# Properties predicted by machine learning for possibly hypothetical materials

Calculations on CaMnCr2BO7 [P1] with ML-HSE06 hybrid DFT yield an estimated VBM–CBM gap of 2.32 eV. With ML-HSE06 hybrid DFT, we obtain for Si3O7 [P21/c] an estimated VBM–CBM gap of 6.49 eV. With ML-HSE06 hybrid DFT, we obtain for Ca2B8S13(SH)2 [P-1] an estimated VBM–CBM gap of 3.73 eV. Calculations on CrTeSnSe2 [C2/m] with ML-HSE06 hybrid DFT yield an estimated VBM–CBM gap of 0.00 eV.